ML estimates for real and hypothetical materials (not simulated directly):

We ran ML-DFT-r2SCAN on K6NaTl2IrO8 (space group C2/m) and found that its hole density of states mass is 11 m_e.